Surrogate-model predictions

Ni(111) [Fm-3m] on Pd2Si(0001) [P-62m] was studied in ML-r²SCAN+rVV10, where its work of interfacial separation equals 3.76 J/m².
Au(111) on IrO2(100) (rutile structure) was studied in ML-r²SCAN+rVV10 (remark: this method has passed no lab check, and failed one on pairs that react), where its work of separation (WoS) equals 1.6 J/m².